# Estimates from a network trained on simulations

Calculations on cubic Rh7Sb (space group Fm-3m, cubic) with ML-r²SCAN yield an interband contribution to ε2 at 1.25 eV of 55.3.
With ML-r²SCAN, we obtain for AuGe2 (space group I4/mmm) an interband contribution to ε2 at 1.25 eV of 47.6.
With ML-r²SCAN, we obtain for tetragonal Zr5CoP4 (space group P4/mmm, tetragonal) an interband contribution to ε2 at 1.25 eV of 28.0.
With ML-r²SCAN, we obtain for cubic La2CaRhO6 (space group Fm-3m, cubic) an interband contribution to ε2 at 1.25 eV of 0.255.
Calculations on monoclinic ScMg3Zr2N6 (space group C2/m, monoclinic) with ML-r²SCAN yield an interband contribution to ε2 at 1.25 eV of 1.74.
With ML-r²SCAN, we obtain for cubic Mg2Al6AgAu12 (space group F-43m, cubic) an interband contribution to ε2 at 1.25 eV of 35.1.
With ML-r²SCAN, we obtain for Zr2In9Ga3Ge4 (space group P31m) an interband contribution to ε2 at 1.25 eV of 58.1.
With ML-r²SCAN, we obtain for orthorhombic Sc3Ni4Sn2Si2 (space group Immm, orthorhombic) an interband contribution to ε2 at 1.25 eV of 22.1.
With ML-r²SCAN, we obtain for La5FeRh6 (space group Immm) an interband contribution to ε2 at 1.25 eV of 31.0.
Calculations on orthorhombic La2Au3Ga2 (space group Cmcm, orthorhombic) with ML-r²SCAN yield an interband contribution to ε2 at 1.25 eV of 28.2.
With ML-r²SCAN, we obtain for Sr4Mg6NiBi2Au (space group P-62m) an interband contribution to ε2 at 1.25 eV of 17.8.
With ML-r²SCAN, we obtain for monoclinic Pd3F2In2 (space group C2/m, monoclinic) an interband contribution to ε2 at 1.25 eV of 13.3.
With ML-r²SCAN, we obtain for hexagonal Hf4GaC2Sb (space group P-6m2, hexagonal) an interband contribution to ε2 at 1.25 eV of 28.5.
Calculations on orthorhombic Ni12Cu3Al (space group Pmmn, orthorhombic) with ML-r²SCAN yield an interband contribution to ε2 at 1.25 eV of 35.1.
With ML-r²SCAN, we obtain for AlFeNi4Pt16 (space group P4/nmm) an interband contribution to ε2 at 1.25 eV of 42.9.
With ML-r²SCAN, we obtain for tetragonal Pd3Pt2Mg (space group P4/mmm, tetragonal) an interband contribution to ε2 at 1.25 eV of 32.0.